The reference value for the ML-estimated lattice constant of Cs2F6RbSb (No. 225) is 11.6 Å.

The reference value for the ML-estimated lattice constant of Fm-3m TeBi2S is 5.52 Å.